Machine-learning estimates for materials that may not exist:

When the (0001) Ni3Cu7 surface (space group R-3m, #166) is calculated with ML-r2SCAN+rVV10, the surface energy σ is 2.0 J m⁻².